Machine-learning estimates, not calculations

estimated HSE06 run on monoclinic HfO2, nearest-neighbor pair of interstitial chromium and indium in place of one hafnium atom (remark: shallow levels aren't counted) finished: ε(-1/-2) − E_V = 5.07 eV
ML-estimated HSE06 run on bulk 2H-MoS2, one Hf atom in place of a host Mo atom and the Zn_Mo substitutional defect side by side (remark: shallow levels aren't counted) finished: transition level above valence band (-1/-2) = 0.64 eV
ML-HSE06 run on 4H-SiC (P63mc), Al on C's site next to interstitial Cr (remark: shallow levels aren't counted) finished: ε(+1/0) referenced to the valence band edge = 1.87 eV
ML-HSE06 run on bixbyite In2O3 (Ia-3), Cr interstitial beside Na on the In site (remark: shallow levels aren't counted) finished: +1/0 ionization level above the VBM = 2.2 eV
estimated HSE06 run on rutile GeO2, complex of Al at a Ge site and La at a Ge site (remark: shallow levels aren't counted) finished: thermodynamic 0/-1 level above the valence band = 0.96 eV
ML-predicted HSE06 run on diamond, Ru_C substitutional defect next to Au occupying one C site (remark: shallow levels aren't counted) finished: thermodynamic charge transition level (-1/-2) from the valence band = 5 eV
ML-estimated HSE06 run on diamond cubic Si, single Mn interstitial paired with an extra Cr atom between lattice sites at nearest-neighbour distance (remark: shallow levels aren't counted) finished: ε(+2/+1) above the valence band maximum = 0.37 eV
ML-HSE06 run on monoclinic ZrO2, C on O's site next to Te on O's site (remark: shallow levels aren't counted) finished: ε(+8/+6) − E_V = 0.83 eV
ML-predicted HSE06 run on wurtzite AlN (P63mc), 1NN complex of Si on the Al sublattice with the As_N substitutional defect (remark: shallow levels aren't counted) finished: +2/+1 ionization level above the VBM = 0.59 eV
ML-HSE06 run on wurtzite ZnO, Mg atom occupying a Zn site next to a F atom at an interstitial site (remark: shallow levels aren't counted) finished: position of the +1/0 level above the VBM = 0.2 eV
ML-estimated HSE06 run on Cu2O (Pn-3m), C_O substitutional defect adjacent to C at a site normally held by O (remark: shallow levels aren't counted) finished: transition level above valence band (+1/0) = 0.19 eV
surrogate HSE06 run on zinc-blende GaAs, nearest-neighbour configuration of W on the Ga sublattice and substitutional Te on the As site (remark: shallow levels aren't counted) finished: transition level above valence band (+2/+1) = 0.63 eV
surrogate HSE06 run on theta-Al2O3, Be on the Al sublattice and Ta at a site normally held by Al on neighbouring sites (remark: shallow levels aren't counted) finished: ε(+2/+1) referenced to the valence band edge = 0.04 eV
estimated HSE06 run on hexagonal La2O3 (P-3m1), S-on-O substitution directly beside Be at a site normally held by La (remark: shallow levels aren't counted) finished: thermodynamic +3/+1 level above the valence band = 2.04 eV
ML-estimated HSE06 run on zinc-blende SiGe (F-43m), interstitial K as a nearest neighbour of the P_Ge substitutional defect, an ordered alloy (remark: shallow levels aren't counted) finished: +2/0 thermodynamic level (from VBM) = 0.79 eV
surrogate HSE06 run on β-Si3N4 (P63/m), B_Si-Zn_Si pair (remark: shallow levels aren't counted) finished: transition level above valence band (-1/-2) = 1.53 eV